ML estimates for possibly hypothetical materials (not calculations)

According to ML-DFT-HSE06, rhombohedral Na3HoSi2O7 (R3) (remark: 4f levels left out) has an estimated energy band gap of 5.73 eV.